Source of all values: a machine-learned model estimating the named method's output, not calculations or measurements. Some random noise has been added.

The association energy (positive means attraction) for neutral pair from neutral constituents for the Hᵢ–Hfᵢ center in zinc blende indium phosphide, according to ML-HSE06, is 2.0 eV.
Within the ML-HSE06 approximation, the binding energy (positive if they attract) (between neutral defects) for Au on Si's site next to Sc on Si's site in 3C-SiC (F-43m) takes the value 0.80 eV.
Turning to Cd on Zr's site next to F on O's site in monoclinic ZrO2 (P21/c), the ML-HSE06 binding energy (positive if they attract) (between neutral defects) amounts to 4.8 eV.
The entry for N on O's site next to interstitial Nb in cubic Y2O3 (Ia-3) records the ML-HSE06 binding energy (positive if they attract) (between neutral defects) as 4.8 eV.
Next is the complex formed by a Mo interstitial defect and a Mn atom occupying an Al lattice site in AlN, where ML-HSE06 puts the binding energy for neutral defects (positive means attraction) at 2.5 eV.
